Values estimated by a neural network (not calculations).

Formula & Space group & Theory & Highest plasma frequency [eV] \\
\hline
orthorhombic Bi1 Se3 Sn2 & Immm, #71 & ML-r2SCAN+rVV10 & 4.9 \\
Hf4Ni10As9P6 & P-6m2 & ML-DFT (r2SCAN) & 2.9 \\
orthorhombic N4 O1 V5 & Pba2, #32 & ML-DFT (r2SCAN) & 2.1 \\
tetragonal Ga1 Ni1 Pd6 & P4/mmm, #123 & ML-DFT (r2SCAN) & 4.4 \\
rhombohedral C2 Zr3 & R-3c, #167 & ML-DFT (r2SCAN) & 3.2 \\
rhombohedral Ba1 Ir1 Ti2 & R-3m, #166 & ML-DFT (r2SCAN) & 3.4 \\
BaPdSbBi & R32 & ML-r2SCAN+rVV10 & 3.2 \\
trigonal Sc13 Y10 & P-31m, #162 & ML-DFT (r2SCAN) & 2.0 \\
Ti14Al2Cu3Pt9W6 & P4mm & ML-DFT (r2SCAN) & 3.4 \\
tetragonal Nb3 W4 & I4/mmm, #139 & ML-DFT (r2SCAN) & 7.4 \\
La6InGa5 & Immm & ML-DFT (r2SCAN) & 3.2 \\
tetragonal Al2 Sr3 & P4/mbm, #127 & ML-DFT (r2SCAN) & 2.8 \\